Ag2NiMnO4 [Pna21]
functional: ML-HSE06, on the structure from r2SCAN, of the electrons alone, at long wavelengths
index of refraction (n): 2.55

Na2PtO2 [Immm]
functional: ML-DFT (r2SCAN)
index of refraction (n): 2.08

AgHGe2O2 [P-1]
functional: ML-hybrid DFT (HSE06)
index of refraction (n): 2.25

Ho3AlO6 [Cmc21]
functional: ML-DFT (r2SCAN)
index of refraction (n): 1.92